Values estimated by a neural network for known or invented materials (not first-principles results)

Formula  Symmetry  System  Method  Remark  Result
LiZrIrPb  F-43m  -  ML-HSE06  -  estimated band gap Eg 1.6 eV
WC-type ZrTe(10-11) on α-GaF3(01-12)  -  -  ML-r2SCAN+rVV10 with HSE06 band edges  this method failed a lab check  Schottky barrier to the conduction band 0.7 eV
H4Si3O4  No. 122  -  ML-r2SCAN  -  r2SCAN-calculated ε_inf 2.3
Os2As2TeSe  No. 4  (1 0 0) slab  ML-r2SCAN+rVV10  -  ionisation energy 5.1 eV